Estimated by a model fitted to DFT

crystal  space group  system  method  remark  result
baddeleyite-type HfO2  -  interstitial vanadium complexed with a Ba-on-Hf substitution  ML-HSE  shallow levels aren't counted  (+/3+) defect level above the top of the valence band 0.74 eV
3C-SiC  F-43m  Li_i defect next to Zn at a site normally held by C  estimated HSE06  shallow levels aren't counted  +2/+1 charge-state transition energy above the VBM 0.14 eV
sinoite (Si2N2O)  -  nearest-neighbor pair of Ta replacing a Si atom and Be in place of one Si atom  ML-predicted HSE06  shallow levels aren't counted  transition level above valence band (0/-1) 1.1 eV
alpha-SnO  P4/nmm  nearest-neighbor pair of a vacancy on the Sn site and a Si atom occupying an O site  ML-predicted HSE06  shallow levels aren't counted  +4/+3 ionization level above the VBM 0.3 eV
HfSiO4  I41/amd  nearest-neighbor pair of Y in place of one Hf atom and substitutional C on the O sublattice  surrogate HSE06  shallow levels aren't counted  ε(+5/+3) above the valence band maximum 2.08 eV
α-Al2O3  -  Be_Al-Cu_i complex  surrogate HSE06  shallow levels aren't counted  transition level above valence band (0/-2) 7.64 eV
wurtzite GaN  -  silver atom occupying a gallium site paired with a Be_Ga substitution  estimated HSE06  shallow levels aren't counted  E(-1/-2) − E_VBM 1.33 eV
wurtzite BeO  -  O_Be-N_i pair  ML-estimated HSE06  shallow levels aren't counted  transition level above valence band (-1/-3) 6.69 eV
crystalline InGaZnO4, with Ga and Zn ordered in rows  -  Sc_Zn-N_i pair  ML-estimated HSE06  shallow levels aren't counted  +1/0 charge-state transition energy above the VBM 1.63 eV
bixbyite In2O3  -  Be atom occupying an In site next to Mg at an In site  ML-estimated HSE06  shallow levels aren't counted  location of ε(0/-1) above the valence band edge 1.49 eV
hexagonal BN  -  Re replacing a B atom next to a Be atom at an interstitial site  estimated HSE06  shallow levels aren't counted  +1/0 level, VBM-referenced 3.33 eV
C  Fd-3m  nearest-neighbor pair of a manganese atom at an interstitial site and oxygen on the carbon site  ML-estimated HSE06  shallow levels aren't counted  transition level above valence band (+2/+1) 0.15 eV
zinc-blende AlAs  -  nearest-neighbor pair of an Al_i interstitial and substitutional In on the Al sublattice  ML-predicted HSE06  shallow levels aren't counted  +3/+1 level relative to the VBM 0.84 eV
monoclinic ZrO2  -  complex of a single Sn atom replacing Zr and W at a site normally held by Zr at nearest-neighbour separation  surrogate HSE06  shallow levels aren't counted  thermodynamic charge transition level (-2/-3) from the valence band 5.16 eV
silicon  -  interstitial Co atom immediately neighbouring an interstitial Na atom  ML-estimated HSE06  shallow levels aren't counted  transition level for +1/0 relative to the VBM 1.02 eV
beta-Ga2O3  C2/m  P_Ga-V_Ga pair  ML-HSE06  shallow levels aren't counted  energy of the +1/0 transition above the valence band top 1.38 eV